Estimated by a model fitted to DFT

formula; method; remark; result
tetragonal LaCuOS(102) on a cubic AlAs(100) substrate; ML-r2SCAN+rVV10; -; ideal work of separation (W_sep) 1.31 J/m^2
Cr(110)/IrO2(101); ML-r2SCAN+rVV10; this method has passed no lab check, and failed one on pairs that react; separation work 4.88 J/m^2
Na(110)/MgTiO3(10−14); ML-r2SCAN+rVV10; this method failed a lab check: a work of adhesion's change between two substrates; separation work 0.65 J/m^2
Ni(001) on SiO2(111) (α-cristobalite structure); ML-r2SCAN+rVV10; this method failed a lab check: a work of adhesion's change between two substrates; separation work 1.09 J/m^2
Cmc21 ZrGeTe4(010) on P63mc ZnO(10-10); ML-r2SCAN+rVV10; -; ideal work of separation (W_sep) 0.31 J/m^2
hexagonal Zr5Al3C(10-10) on a body-centered cubic W(110) substrate; ML-r2SCAN+rVV10; -; ideal work of separation (W_sep) 4.28 J/m^2
tetragonal Zr3Te(100) on a MgCu2-type YPt2(110) substrate; ML-r2SCAN+rVV10; -; ideal work of separation (W_sep) 3.24 J/m^2
cubic BaTe(100) on a cubic ZnS(110) substrate; ML-r2SCAN+rVV10; -; ideal work of separation (W_sep) 0.37 J/m^2
C11b TaNi2(110) on a cubic TiIr3(100) substrate; ML-r2SCAN+rVV10; -; ideal work of separation (W_sep) 5.59 J/m^2
tetragonal Pt2Si(101) on a tetragonal CdGeAs2(110) substrate; ML-r2SCAN+rVV10; this method failed a lab check: work of separation; ideal work of separation (W_sep) 1.73 J/m^2
cubic FeCo(110) on a hexagonal Zr(0001) substrate; ML-r2SCAN+rVV10; -; ideal work of separation (W_sep) 4.48 J/m^2
orthorhombic Sc2S3(001) on a cubic Na2Se(111) substrate; ML-r2SCAN+rVV10; -; ideal work of separation (W_sep) 0.49 J/m^2
tetragonal ZrSiSe(001) on a hexagonal Re(0001) substrate; ML-r2SCAN+rVV10; -; ideal work of separation (W_sep) 1.63 J/m^2
R-3m Sb(0001) on Pm-3m AuZn(110); ML-r2SCAN+rVV10; -; ideal work of separation (W_sep) 0.85 J/m^2
cubic TiIr3(110) on a tetragonal Ir3Si(110) substrate; ML-r2SCAN+rVV10; -; ideal work of separation (W_sep) 5.25 J/m^2
Y(0001)/quartz-structured GeO2(0001); ML-r2SCAN+rVV10; this method failed a lab check: a work of adhesion's change between two substrates; separation work 3.21 J/m^2